Read every value below as a machine-learned estimate of what the stated method would give, not as a calculation or measurement. Some random noise has been added.

Applied to the Zr_i defect added to a vacancy decorated with two In on adjacent substitutional sites in diamond-cubic Ge (Fd-3m, cubic) (remark: all defects neutral), ML-estimated HSE06 gives the interstitial-to-cluster binding energy as about 2.4 eV.
If ML-estimated HSE06 is used for zirconium in an interstitial position neighboring vanadium substituting for silicon in alpha-quartz silica, the resulting binding energy (positive if they attract) (between neutral defects) is 3.42 eV.
ML-estimated HSE06 | the F(Si)–Au(i) complex in diamond cubic Si | binding energy (positive if they attract) (between neutral defects) | about 3.9 eV
Our ML-estimated HSE06 estimate of the binding energy (positive if they attract) (between neutral defects) for Sc on Si's site next to interstitial Cr in zinc-blende SiGe (F-43m, an ordered alloy) is about 1.4 eV.
ML-estimated r²SCAN minimum segregation energy (interface minus semiconductor interior, at the most favourable site) for an interface between ZrIr3 and Si(111) containing a single Al atom replacing Si (remark: an idealized interface): -1.8 eV.
System: Co on Mo's site next to Sb on S's site in 2H-MoS2 (P63/mmc); functional: ML-estimated HSE06; binding energy (positive if they attract) (between neutral defects): 0.8 eV.
The entry for an extra C atom between lattice sites at the boundary between Si(001) and a film of WGe2 (remark: an idealized interface) records the ML-estimated r²SCAN segregation energy (final minus initial energy as the dopant leaves the semiconductor interior for the best interface site) as -2.70 eV.
The ML-estimated HSE06 value of the E_bind (energy cost of separating the pair) for neutral defects for a pair made of a Fe interstitial and Ca at the B position in hexagonal BN is 6.62 eV.
As for Bi at the Si position adjacent to Br at the Si position (BiSi–BrSi) in zinc-blende SiGe (atomically ordered alloy), the binding energy of the complex for neutral pair from neutral constituents (> 0 is attractive) with ML-estimated HSE06 comes out at about 0.79 eV.
The ML-estimated HSE06 data give the complex binding energy for neutral defects (positive means attraction) for a platinum–hafnium defect pair ($\mathrm{Pt_{Ge}}$–$\mathrm{Hf_{i}}$) in zinc blende SiGe (an ordered alloy) as about 1.6 eV.
Checked the ML-estimated HSE06 pair stabilization energy (energy saved by combining two neutral defects into a neutral complex) for an adsorbed Na atom in the first coordination shell of an extra Na atom on the monolayer in 1L-MoS2 and got 1.42 eV.
With exchange and correlation described by ML-estimated r2SCAN+rVV10, the relaxed separation work for an overlayer of Sn(100) on WB(110) with an amount of H equivalent to 1/3 ML at the buried interface (remark: this method has passed no lab check, and failed one on pairs that react) is 1.30 J m-2.
Using ML-estimated HSE06, we find that the binding energy (positive if they attract) (between neutral defects) for the (Sb_O + Pd_Al) complex in θ-aluminum oxide is 2.0 eV.
The value we adopt for the ML-estimated r2SCAN+rVV10 work of adhesion (energy per area to part the interface into relaxed surfaces, leaving the impurity where the energy is lower) of Cu(111) bonded to LaGaO3(100) with 9.4 atoms of N per square nanometre in between (remark: this method failed a lab check: a work of adhesion's change between two substrates) is 0.52 J m-2.
